Estimated by a model fitted to DFT

wurtzite AlN, Pt_int in charge state +2 | ML-estimated r2SCAN | long-range migration barrier: 1.67 eV
MgO, interstitial Cl atoms, q = +1, rock-salt | estimated r2SCAN | long-range migration barrier: 1.97 eV
diamond-cubic Ge in Fd-3m, Nb_Ge-P_Ge complex | estimated HSE06 | binding energy evaluated at mid-gap: 0.1 eV
Sc2O3 in Ia-3, vanadium migration by the interstitial mechanism, bixbyite, charge +5 | ML-predicted r2SCAN meta-GGA | migration barrier: 2.05 eV
rutile SnO2 in P42/mnm, F on O's site next to Si on Sn's site | ML-predicted HSE06 | binding energy (Fermi level at the valence band's top): 0.06 eV
TiO2 in I41/amd, F migration by the interstitial mechanism, anatase, charge -1 | surrogate HSE06 | hopping barrier for long-range diffusion: 0.57 eV
baddeleyite-type HfO2, As on O's site next to Zr on Hf's site | estimated HSE06 (remark: shallow levels aren't counted) | transition level below conduction band (+3/+2): 3.61 eV
C-type Y2O3, interstitial Co next to interstitial N | surrogate HSE06 (remark: shallow levels aren't counted) | position of the +1/0 level above the VBM: 2.66 eV
zinc-blende GaP, Cd on Ga's site next to interstitial Be | estimated HSE06 (remark: shallow levels aren't counted) | E_C − ε(+1/-1): 0.52 eV
crystalline InGaZnO4, with Ga and Zn ordered in rows, P at a site normally held by O in the first coordination shell of O at an interstitial site | ML-HSE06 (remark: shallow levels aren't counted) | location of ε(+3/+1) above the valence band edge: 1.78 eV
Y3Al5O12 in Ia-3d, C_O bound to a nearest-neighbour O vacancy with charge 0, garnet | ML-predicted r2SCAN | activation energy for migration: 1.9 eV
α-quartz GeO2 in P3121, S on the O sublattice next to one F atom in place of a host O atom | ML-HSE06 | energy released by the reaction F_O(+1) + S_O(0) → F_O–S_O(+1): 0.53 eV
diamond cubic Si in Fd-3m, Ni in place of one Si atom next to interstitial Cr | estimated HSE06 | binding energy (positive if they attract) (Ni_Si(0) + Cr_i(+1) → Ni_Si–Cr_i(+1)): 0.86 eV
TaC in Fm-3m, vanadium migration by the vacancy mechanism, rock-salt, on Ta's site, paired with a vacancy of Ta | estimated r2SCAN | migration barrier: 4.61 eV
monoclinic ZrO2, Na_Zr substitution beside a Li atom occupying a Zr site | ML-estimated HSE06 | binding energy (positive if they attract) (Li_Zr(-1) + Na_Zr(-1) → Li_Zr–Na_Zr(-2)): 1.17 eV
Si2N2O in Cmc21, As atom occupying a N site paired with a Ca atom occupying a Si site | surrogate HSE06 (remark: shallow levels aren't counted) | +1/0 charge-state transition energy above the VBM: 1.64 eV
β-Ga2O3, single H interstitial paired with Mo substituting for Ga at nearest-neighbour distance | ML-estimated HSE06 | binding energy (positive if they attract) (Mo_Ga(0) + H_i(+1) → Mo_Ga–H_i(+1)): 0.1 eV
HfZrO4 in Pc, V_Hf vacancy beside Zn in place of one Zr atom, an ordered alloy | surrogate HSE06 (remark: shallow levels aren't counted) | transition level below conduction band (-2/-3): 3.57 eV
zircon, ZrSiO4, Fe interstitial and an interstitial Ni atom side by side | ML-predicted HSE06 | charge-conserving binding energy for Fe_i(+1) + Ni_i(+2) → Fe_i–Ni_i(+3): -0.51 eV
GaAs in F-43m, migration of interstitial F, zinc-blende, charge +1 | ML-predicted r2SCAN | migration barrier: 1.29 eV
3C-SiC in F-43m, Ti atom occupying a C site beside Cl in place of one C atom | ML-HSE06 | binding energy when E_F lies at the valence band's top: -0.91 eV
CuAu-I ordered InGaAs2 in P-4m2, arsenic atom at an interstitial site paired with an extra, interstitial manganese atom, an ordered alloy | surrogate HSE06 | binding energy (positive if they attract) (As_i(+1) + Mn_i(0) → As_i–Mn_i(+1)): 0.62 eV
fluorite CeO2, nearest-neighbor pair of a carbon interstitial and strontium in place of one cerium atom | ML-estimated HSE06 | binding energy (positive if they attract) (between neutral defects): 4.72 eV
WS2, interstitial Ge with charge -2, bulk 2H | ML-r2SCAN | migration enthalpy: 1.15 eV
ZnTe in F-43m, La migration by the vacancy mechanism, zinc-blende, on Zn's site, paired with a vacancy of Zn, charge -1 | ML-estimated r2SCAN | rate-limiting migration barrier: 1.63 eV
alpha-Al2O3 in R-3c, 1NN complex of interstitial N with a single Te atom replacing O | surrogate HSE06 (remark: shallow levels aren't counted) | transition level above valence band (+2/+1): 2.04 eV
LaAlO3 in R-3c, +5 state of Sb in interstitial configuration, rhombohedral | surrogate r2SCAN | migration barrier: 2.87 eV
2H-MoS2 in P63/mmc, complex of Al substituting for Mo and a Cr_i interstitial | ML-estimated HSE06 (remark: shallow levels aren't counted) | transition level above valence band (0/-1): 0.53 eV
diamond, complex of Co at an interstitial site and the S-on-C substitution at nearest-neighbour separation | ML-predicted HSE06 (remark: shallow levels aren't counted) | transition level above valence band (0/-1): 4.39 eV
wurtzite GaN, W_Ga-Fe_i complex | surrogate HSE06 | binding energy of the complex formed via W_Ga(+1) + Fe_i(0) → W_Ga–Fe_i(+1): 0.67 eV
zinc-blende SiGe in F-43m, substitutional Ba on the Ge site in the first coordination shell of an interstitial Na atom, an ordered alloy | surrogate HSE06 | binding energy (positive if they attract) (Ba_Ge(-2) + Na_i(+1) → Ba_Ge–Na_i(-1)): 0.98 eV
zinc-blende AlAs, Na at an interstitial site next to substitutional Hf on the Al site | estimated HSE06 | Fermi-level-dependent binding energy at the conduction band's bottom: 0.31 eV